# Properties predicted by machine learning for real and hypothetical materials (not first-principles results)

With ML-r²SCAN+rVV10, we obtain for the (10-2) surface plane of zinc oxysulfate (Zn$_3$O(SO$_4$)$_2$) in P2$_1$/m an ionization potential of 7.62 eV. Calculations on an ErMg(100) (Pm-3m) contact to SrZn$_2$As$_2$(0001) (P-3m1) with ML-r²SCAN+rVV10 with HSE06 band edges (remark: this method failed a lab check; 4f levels left out) yield a Schottky barrier height for electrons of 0.45 eV. Calculations on a Li$_{Ca}$ center in CaMnAgGe$_2$O$_8$ in Cmcm (in the growth regime where the defect forms most readily) with ML-r²SCAN with HSE06 band edges (remark: further charges may be stable) yield an E$_{form}$ (E$_F$ at midgap) of 1.25 eV. With ML-r2SCAN meta-GGA, we obtain for glassy Ba$_{0.6}$Hf$_{0.35}$Si$_{0.05}$O$_{1.107}$N$_{0.195}$ (remark: a learned potential made the glass) a static dielectric constant of 15.7. Calculations on monolayer InSe on a Pb(100) electrode with ML-r²SCAN+rVV10 with HSE06 band edges (remark: this method failed a lab check) yield a Schottky barrier height for electrons of 0.14 eV. With ML-HSE06 + SOC, we obtain for the Zn$_{0.875}$Mg$_{0.125}$S$_{0.25}$Te$_{0.75}$/InP heterojunction on In$_{0.375}$Al$_{0.625}$As(001) (remark: this method failed a lab check) a conduction band offset E$_c$(InP) − E$_c$(Zn$_{0.875}$Mg$_{0.125}$S$_{0.25}$Te$_{0.75}$) of -0.72 eV. With ML-GW (G0W0 from HSE06), we obtain for KBiClF9 in F-43m an estimated energy band gap of 7.75 eV. With ML-r2SCAN meta-GGA, we obtain for Y$_8$NiRh$_5$ in I-4 a plasma energy of 2.37 eV. With ML-r2SCAN meta-GGA, we obtain for glassy Ta$_{0.7}$Lu$_{0.22}$Si$_{0.08}$O$_{1.313}$N$_{0.618}$ (remark: a learned potential made the glass) a static dielectric constant of 20.1. With ML-r²SCAN+rVV10, we obtain for CsAgBi$_2$O$_4$ in C2/m an electron band mass of 0.69 m0. Calculations on the AgY$_2$(100) surface in I4/mcm with ML-r2SCAN meta-GGA yield a work function Φ of 3.09 eV. Calculations on amorphous Nb5In46Te49 with ML-r²SCAN+rVV10 (remark: a learned potential made the glass) yield a density ρ of 5.96 g/cc.